Compound & Space group & Functional & Remark & Result \\
\hline
O15 Pr2 W4 & Cm & ML-r2SCAN & - & valence-band hole effective mass 9.2 m_0 \\
a-SiO2/(Ge,Pa)Ox/a-HfO2 (Ge:Pa = 75:25 in the interlayer) & - & ML-r2SCAN & a learned potential made the glass; this method failed a lab check; the HfO2 is largely crystalline & shift in threshold voltage -0.129 V \\